Approximate values from a learned model for known or invented materials (not first-principles results).

At the ML-r2SCAN level, phenakite-type MoLi2O4 shows a mean electron mass of 20.4 m_e.
According to ML-r2SCAN, Ti2PtO6 (space group C2/c) has a mean electron mass of 1.26 m_e.
At the ML-r2SCAN+rVV10 level, In4Ga8O15(AsO4)2 (space group P321) shows a mean electron mass of 0.29 m_e.
At the ML-r2SCAN level, Ag2V3Li4Na3Se8S4 (space group I-42m) shows a mean electron mass of 4.1 m_e.
According to ML-r2SCAN+rVV10, Ra2SbCl (space group R-3m) has a mean electron mass of 0.41 m_e.
According to ML-r2SCAN+U+rVV10, CrK5Br8 (space group Cmmm) has a mean electron mass of 14.5 m_e.
At the ML-r2SCAN level, MnMg2CaSe4 (space group I4/mmm) shows a mean electron mass of 0.39 m_e.
According to ML-r2SCAN, Rb2PbMgF6 (space group Fm-3m) has a mean electron mass of 1.16 m_e.
At the ML-r2SCAN+rVV10 level, Tm4O4S3 (space group Amm2) shows a mean electron mass of 0.39 m_e.
At the ML-r2SCAN level, BaZrSeO6 (space group P-31c) shows a mean electron mass of 0.82 m_e.
According to ML-r2SCAN+rVV10, C8H9AsO6 (space group P-1) has a mean electron mass of 4.7 m_e.
According to ML-r2SCAN, V6Mn2CaO18 (space group P2/c) has a mean electron mass of 9.7 m_e.
At the ML-r2SCAN+rVV10 level, TcRb2Br2Cl4 (space group C2/m) shows a mean electron mass of 4.7 m_e.
According to ML-r2SCAN+rVV10, CsGeTe3 (space group Cc) has a mean electron mass of 0.70 m_e.
According to ML-r2SCAN, Cd3ZnO4 (space group Cmmm) has a mean electron mass of 0.145 m_e.
At the ML-r2SCAN+rVV10 level, ordered CsRbTe0.5S0.5 (space group P4mm) shows a mean electron mass of 0.33 m_e.